Estimates for ideal, clean interfaces

[ML-estimated r2SCAN+rVV10] GeAsSe(001) (Pnna) grown on CaO(100) (Fm-3m): work of interfacial separation = 0.35 J m⁻²